Learned estimates of DFT results for possibly hypothetical materials.

We ran ML-r2SCAN+rVV10 with HSE06 band edges on monolayer MoSe2 on Cu(111) (remark: this method failed a lab check) and found that its Ec − EF at the interface is 0.6 eV.

When Ir(111)/1L-antimonene is calculated with ML-r2SCAN+rVV10 with HSE06 band edges (remark: this method failed a lab check), the Ec − EF at the interface is 1.0 eV.

We ran ML-r2SCAN+rVV10 with HSE06 band edges on NbS2/1L-α-In2Se3 (tetrahedral In down) (remark: this method failed a lab check) and found that its Ec − EF at the interface is 1.4 eV.

We ran ML-r2SCAN+rVV10 with HSE06 band edges on In(001)/1L-PtSe2 (remark: this method failed a lab check) and found that its Ec − EF at the interface is 0.7 eV.

When Zn(0001)/1L-SnSe is calculated with ML-r2SCAN+rVV10 with HSE06 band edges (remark: this method failed a lab check), the Ec − EF at the interface is 0.7 eV.

When monolayer antimonene on Sn(100) is calculated with ML-r2SCAN+rVV10 with HSE06 band edges (remark: this method failed a lab check), the Ec − EF at the interface is 0.7 eV.

When monolayer SnSe2 on Ir(111) is calculated with ML-r2SCAN+rVV10 with HSE06 band edges (remark: this method failed a lab check), the Ec − EF at the interface is 0.1 eV.

We ran ML-r2SCAN+rVV10 with HSE06 band edges on CoSi2(111)/1L-BiOI (remark: this method failed a lab check) and found that its Ec − EF at the interface is 0.1 eV.